Formula, Symmetry, Case, Method, Remark, Result
tetragonal SrMoO4(001) deposited on hexagonal AlN(11-20), -, -, ML-r²SCAN+rVV10, this method failed a lab check, work of interfacial separation 2.0 J/m2
LuIn2, Cmmm, "Lu and In on each other's sites, charge: 0", ML-r²SCAN, -, defect formation energy E_form of a closely spaced antisite pair 1.7 eV